Machine-learning estimates, not calculations

Calculations on InGaAs<sub>2</sub>(100) [zincblende (110)] covered by Ti<sub>2</sub>InN(0001) with ML-r2SCAN+rVV10 (remark: this method failed a lab check: work of separation) yield a work of separation W<sub>sep</sub> of 2.9 J/m^2.

Calculations on Ta<sub>2</sub>Ni(110) covered by RuO<sub>2</sub>(100) with ML-r2SCAN+rVV10 yield a work of separation W<sub>sep</sub> of 5.52 J/m^2.

Calculations on the YPO₄ (100)/Rb₂PtCl₆ (111) interface with ML-r2SCAN+rVV10 yield a work of separation W<sub>sep</sub> of 0.53 J/m^2.

With ML-r2SCAN+rVV10, we obtain for NiAs(10-11) covered by Na(110) a work of separation W<sub>sep</sub> of 1.4 J/m^2.